Estimates, from a fitted model

For each compound: ML-estimated highest zone-center phonon frequency [cm-1]; ML-estimated mean atomic volume [Å³]; ML-estimated thermal expansion coefficient [10⁻⁶/K]; ML-estimated Debye temperature [kelvin]
SrReH9 2084, 9.66, 24.7, 320
NaBiCH2O5 2697, 11.61, 22.4, 300
Cs2Mg2ZnH8 1468, 16.18, 24.9, 270
NaY0.8La0.2S2 279, 23.1, 16.7, 330